Calculated results with some random noise added

With approximate r2SCAN, we obtain for migration of interstitial Hf in ZnTe (F-43m) (zinc-blende, charge +2) a migration energy (in all three dimensions) of 0.47 eV.